# Values estimated by a neural network (not simulated directly)

amorphous Ge38Se29Te33 | ML-r2SCAN with HSE06's shift (remark: a learned potential made the glass; this method failed a lab check) | predicted optical gap E<sub>opt</sub> from Tauc extrapolation: 0.72 eV
amorphous Si76As15Al9 oxide | ML-r2SCAN with HSE06's shift (remark: a learned potential made the glass; this method failed a lab check) | predicted optical gap E<sub>opt</sub> from Tauc extrapolation: 5.99 eV
amorphous Zr63Nb37 oxide | ML-r2SCAN with HSE06's shift (remark: a learned potential made the glass; this method failed a lab check) | predicted optical gap E<sub>opt</sub> from Tauc extrapolation: 4.36 eV
amorphous Fe33Pt29Y19Si19 oxide | ML-r2SCAN with HSE06's shift (remark: a learned potential made the glass; this method failed a lab check) | predicted optical gap E<sub>opt</sub> from Tauc extrapolation: 3.98 eV
a-Ti<sub>0.85</sub>Si<sub>0.09</sub>La<sub>0.06</sub>O<sub>1.29</sub>N<sub>0.45</sub> | ML-r2SCAN with HSE06's shift (remark: a learned potential made the glass; this method failed a lab check) | predicted optical gap E<sub>opt</sub> from Tauc extrapolation: 3.32 eV
a-As<sub>55</sub>Te<sub>31</sub>Sb<sub>7</sub>Zr<sub>7</sub> | ML-r2SCAN with HSE06's shift (remark: a learned potential made the glass; this method failed a lab check) | predicted optical gap E<sub>opt</sub> from Tauc extrapolation: 0.70 eV
a-Si<sub>0.82</sub>Hf<sub>0.18</sub>ON<sub>0.67</sub> | ML-r2SCAN with HSE06's shift (remark: a learned potential made the glass; this method failed a lab check) | predicted optical gap E<sub>opt</sub> from Tauc extrapolation: 4.35 eV
a-Si<sub>0.29</sub>Sr<sub>0.26</sub>Al<sub>0.26</sub>Zr<sub>0.19</sub>O<sub>0.74</sub>N<sub>0.58</sub> | ML-r2SCAN with HSE06's shift (remark: a learned potential made the glass; this method failed a lab check) | predicted optical gap E<sub>opt</sub> from Tauc extrapolation: 3.81 eV
a-ZrO<sub>2</sub>-Al<sub>2</sub>O<sub>3</sub>-La<sub>2</sub>O<sub>3</sub> (molar ratio 61.1:29.2:9.7) | ML-r2SCAN with HSE06's shift (remark: a learned potential made the glass; this method failed a lab check) | predicted optical gap E<sub>opt</sub> from Tauc extrapolation: 5.43 eV
amorphous Ta37La26Zr24Hf13 oxide | ML-r2SCAN with HSE06's shift (remark: a learned potential made the glass; this method failed a lab check) | predicted optical gap E<sub>opt</sub> from Tauc extrapolation: 4.99 eV
amorphous Si86Ge9La5 oxide | ML-r2SCAN with HSE06's shift (remark: a learned potential made the glass; this method failed a lab check) | predicted optical gap E<sub>opt</sub> from Tauc extrapolation: 6.53 eV
a-Al<sub>2</sub>O<sub>3</sub>-B<sub>2</sub>O<sub>3</sub>-Na<sub>2</sub>O-SiO<sub>2</sub> (molar ratio 55.6:20.4:9.3:14.8) | ML-r2SCAN with HSE06's shift (remark: a learned potential made the glass; this method failed a lab check) | predicted optical gap E<sub>opt</sub> from Tauc extrapolation: 6.07 eV